Machine-learning estimates for real and hypothetical materials (not simulated directly).

ML-r²SCAN predicts that SnCu2S2 in I41/amd has a mean electron mass of 0.34 m_e.